Estimates, from a fitted model

ML-estimated hardness [HV]:
Ca$_{0.931}$Li$_{2.061}$Al$_{0.0032}$Sn$_{0.0048}$ | 27.5
Y0.94Ba0.06C0.99 | 907
EuZn$_2$Bi$_2$ (No. 164) | 179
In$_{1.68}$Ga$_{0.32}$HgSe$_4$ | 165
Ge$_{0.0645}$Mn$_{2.0855}$Ir$_5$B$_2$ | 684
Pd2.76PbAu0.24 | 260
W$_{0.89}$Mo$_{0.11}$C | 2822
TiHf2 | 235
CaNi$_3$Ti$_4$S$_{12}$ | 392
YbMn$_2$Al$_2$ (No. 139) | 492
Ti$_{0.22}$Mo$_{0.78}$C | 2463
Ta0.67Ti2.33Al0.77C2 | 596
P$_2$PdPt$_2$ | 475
Eu$_5$Ge$_2$As$_6$ | 394
Ti0.76Ir0.24C | 1896
Al$_4$GeC$_4$ | 986
KGa$_{10}$ | 341
CeIn | 144
barium orthogermanate (Ba$_2$GeO$_4$) | 393
Nb0.91Na0.09Si0.87 | 1288
B1.1Pt0.01Rh0.99 | 1577
Ti$_3$Si$_4$ | 1276
Dy(NiCu)$_2$ | 410
Be$_2$Mo | 1231
ZrP2O6F2 | 656
CrGe$_4$ | 528
Y3Sn0.3Ge3.7 | 470
MgSiN$_2$Nd$_{0.0012}$Yb$_{0.0188}$O$_{0.03}$ (No. 33) | 1718
Ru7Co6 | 323
Ca2Si3 | 518
CoInS$_2$ | 290
Er1.3CoMg3.7 | 281